Surrogate-model predictions

{"formula": "monoclinic HfO2", "sg": "P21/c", "case": "interstitial F next to interstitial Li", "xc": "estimated HSE06", "binding energy (positive if they attract) (F_i(-1) + Li_i(+1) → F_i–Li_i(0)) [eV]": 0.67}
{"formula": "wurtzite GaN", "sg": "P63mc", "case": "Cl on N's site next to F on N's site", "xc": "ML-HSE06", "binding energy (positive if they attract) (Cl_N(+2) + F_N(0) → Cl_N–F_N(+2)) [eV]": 0.76}
{"formula": "4H-silicon carbide", "case": "B incorporated on the Si sublattice next to Au incorporated on the Si sublattice", "xc": "surrogate HSE06", "binding energy (positive if they attract) (Fermi level at the valence band's top) [eV]": 0.6}